Machine-learning estimates, not calculations

Y2O3, mobile interstitial Mn in charge state 0, bixbyite by surrogate r2SCAN => kinetic barrier to long-range diffusion 0.7 eV